Machine-learning estimates, not calculations

estimated r²SCAN+rVV10 run on Pt2Si(100) with a PtSi(101) overlayer finished: work per unit area to separate the interface into two free surfaces = 2.7 J m-2
estimated r²SCAN+rVV10 run on Fm-3m PtIn2(110) on P4/mmm FePt(001) finished: work per unit area to separate the interface into two free surfaces = 3 J m-2
estimated r²SCAN+rVV10 run on I4/mmm Ca4Sb2O(001) on P2/c MgWO4(11-1) finished: work per unit area to separate the interface into two free surfaces = 0.6 J m-2
estimated r²SCAN+rVV10 run on Ba3SiO5(110) with a CaNb2O6(100) overlayer finished: work per unit area to separate the interface into two free surfaces = 1.9 J m-2
estimated r²SCAN+rVV10 run on Pd(111) coating on andalusite-structured Al2SiO5(001) (remark: this method failed a lab check: a work of adhesion's change between two substrates) finished: reversible work per unit area to separate the interface into two free surfaces = 1 J m-2
estimated r²SCAN+rVV10 run on CaPtO3(110) with an In(101) overlayer (remark: this method failed a lab check: work of separation) finished: work per unit area to separate the interface into two free surfaces = 2.3 J m-2
estimated r²SCAN+rVV10 run on Ba3As2O8(01-12) with a V6Si5(011) overlayer (remark: this method failed a lab check: work of separation) finished: work per unit area to separate the interface into two free surfaces = 1 J m-2
estimated r²SCAN+rVV10 run on TlBr(110) with a perovskite CaSnO3(010) overlayer finished: work per unit area to separate the interface into two free surfaces = 0.8 J m-2
estimated r²SCAN+rVV10 run on Hf(0001) on NiGe(111) (MnP structure) (remark: this method has passed no lab check, and failed one on pairs that react) finished: reversible work per unit area to separate the interface into two free surfaces = 3.8 J m-2
estimated r²SCAN+rVV10 run on Al(001) coating on andalusite-structured Al2SiO5(001) (remark: this method failed a lab check: a work of adhesion's change between two substrates) finished: reversible work per unit area to separate the interface into two free surfaces = 0.8 J m-2
estimated r²SCAN+rVV10 run on Pnnm CrB4(100) on Fm-3m Co2MnGa(110) finished: work per unit area to separate the interface into two free surfaces = 4.6 J m-2
estimated r²SCAN+rVV10 run on BaZnOS(110) with an α-W(110) overlayer (remark: this method failed a lab check: work of separation) finished: work per unit area to separate the interface into two free surfaces = 2 J m-2
estimated r²SCAN+rVV10 run on P6/mmm NbAu2(11-20) on Pnma YF3(101) (remark: this method failed a lab check: work of separation) finished: work per unit area to separate the interface into two free surfaces = 0.8 J m-2
estimated r²SCAN+rVV10 run on LaNi2(100) with a Nb3Ge(100) overlayer finished: work per unit area to separate the interface into two free surfaces = 3.9 J m-2
estimated r²SCAN+rVV10 run on Nb3Te(100) with a WC(10-11) overlayer finished: work per unit area to separate the interface into two free surfaces = 4.2 J m-2
estimated r²SCAN+rVV10 run on LiCl(100) with a BaNbO3(100) overlayer (remark: this method failed a lab check: work of separation) finished: work per unit area to separate the interface into two free surfaces = 0.8 J m-2
estimated r²SCAN+rVV10 run on PrH2(111) with a Zr5Si3(0001) overlayer finished: work per unit area to separate the interface into two free surfaces = 2 J m-2
estimated r²SCAN+rVV10 run on GdSb(100) with a Ta2C(01-11) overlayer finished: work per unit area to separate the interface into two free surfaces = 2.4 J m-2
estimated r²SCAN+rVV10 run on Gd3BiO3(100) with a HoS(100) overlayer (remark: this method failed a lab check: work of separation) finished: work per unit area to separate the interface into two free surfaces = 1.5 J m-2
estimated r²SCAN+rVV10 run on NbPd3(101) with a Ni2B(110) overlayer finished: work per unit area to separate the interface into two free surfaces = 5.2 J m-2
estimated r²SCAN+rVV10 run on ZnSe(110) with a Cu3Al(100) overlayer (remark: this method failed a lab check: work of separation) finished: work per unit area to separate the interface into two free surfaces = 0.9 J m-2
estimated r²SCAN+rVV10 run on Pm-3m FeCo(110) on Immm Sr2PdO3(001) (remark: this method failed a lab check: work of separation) finished: work per unit area to separate the interface into two free surfaces = 0.9 J m-2
estimated r²SCAN+rVV10 run on PtSe2(0001) with a RuAl(100) overlayer finished: work per unit area to separate the interface into two free surfaces = 2.5 J m-2
estimated r²SCAN+rVV10 run on FeS2(100) with a Ni3Si(100) overlayer (remark: this method failed a lab check: work of separation) finished: work per unit area to separate the interface into two free surfaces = 3 J m-2
estimated r²SCAN+rVV10 run on Fm-3m Cs2TeCl6(111) on P21/m V2O5(001) finished: work per unit area to separate the interface into two free surfaces = 0.2 J m-2
estimated r²SCAN+rVV10 run on Co(0001) coating on Y-terminated aluminium diboride-structured YB2(0001) (remark: this method has passed no lab check, and failed one on pairs that react) finished: reversible work per unit area to separate the interface into two free surfaces = 3.4 J m-2
estimated r²SCAN+rVV10 run on Ca3VN3(010) with a TiAl(101) overlayer (remark: this method failed a lab check: work of separation) finished: work per unit area to separate the interface into two free surfaces = 1.9 J m-2
estimated r²SCAN+rVV10 run on LaScO3(001) with a LiZnN(110) overlayer finished: work per unit area to separate the interface into two free surfaces = 2.2 J m-2
estimated r²SCAN+rVV10 run on Be(10-10) with a CuAl2(101) overlayer finished: work per unit area to separate the interface into two free surfaces = 2.6 J m-2
estimated r²SCAN+rVV10 run on Au(111) coating on TiSi-terminated Mn5Si3-structured Ti5Si3(0001) (remark: this method has passed no lab check, and failed one on pairs that react) finished: reversible work per unit area to separate the interface into two free surfaces = 2.6 J m-2
estimated r²SCAN+rVV10 run on P63mc InN(10-10) on C2/c BiO2(100) finished: work per unit area to separate the interface into two free surfaces = 1.1 J m-2
estimated r²SCAN+rVV10 run on I4/mcm Zr2Si(211) on Pm-3m AuZn(110) finished: work per unit area to separate the interface into two free surfaces = 2.9 J m-2